Estimates, from a fitted model

# ML-estimated effective mass of electrons [m_e]; ML-estimated average volume per atom [Å³]
Eu0.99Bi0.01Se 0.317 29.7
KY5S8 0.89 24.5
AlGaCu2O5 (P63/mmc) 2.64 10.33
strontium nitride 0.258 22.8
BaCd5Se6 0.160 28.2
Cd1.392Cu0.058In1.1Sn0.45O4 0.200 12.85
FePI6 5.3 38.9
NbGaPb2O6 0.63 13.13